Within ML-r2SCAN+U, RaNiIrO6 in Pca21 is found to have a stiffness coefficient c44 of 37.3 GPa. Within ML-r2SCAN, BaCl3Mg2 in Pm is found to have a stiffness coefficient c44 of 13.8 GPa. CdZnGeF6 in P312 was studied in ML-r2SCAN, where its stiffness coefficient c44 equals 22.6 GPa. C12H10SrBr3N2 in P-1 was studied in ML-r2SCAN+rVV10, where its stiffness coefficient c44 equals 5.9 GPa. Within ML-r2SCAN, BaRh3Ge2 in Imma is found to have a stiffness coefficient c44 of 68.1 GPa. Sr2Rh4GaSi3 in P-4m2 was studied in ML-r2SCAN, where its stiffness coefficient c44 equals 58.7 GPa. LuAl3O6 in P212121 was studied in ML-r2SCAN, where its stiffness coefficient c44 equals 119.5 GPa. Sc4Pt3Al in P4/mmm was studied in ML-r2SCAN, where its stiffness coefficient c44 equals 59.2 GPa. MnPt9Si2 in P4/mmm was studied in ML-r2SCAN, where its stiffness coefficient c44 equals 92.4 GPa. ZnIn2Te3S in P1 was studied in ML-r2SCAN+rVV10, where its stiffness coefficient c44 equals 25.9 GPa. Y2MgNiO6 in R-3 was studied in ML-r2SCAN+U, where its stiffness coefficient c44 equals 75.9 GPa. Co3LaMnTaO8 in Amm2 was studied in ML-r2SCAN+U, where its stiffness coefficient c44 equals 60.4 GPa. Within ML-r2SCAN, In3RhS6 in R-3 is found to have a stiffness coefficient c44 of 35.3 GPa. Within ML-r2SCAN, Ca2Sn2Al in C2/c is found to have a stiffness coefficient c44 of 21.9 GPa. Within ML-r2SCAN+rVV10, Sr2RhSi in R3m is found to have a stiffness coefficient c44 of 4.1 GPa. Within ML-r2SCAN, Zr2VZnB8 in P6/mmm is found to have a stiffness coefficient c44 of 128.8 GPa.